Estimates for ideal, clean interfaces

- film of Na(110) on MoP2(010): ML-estimated r2SCAN+rVV10 work of separation (WoS) 1.4 J/m2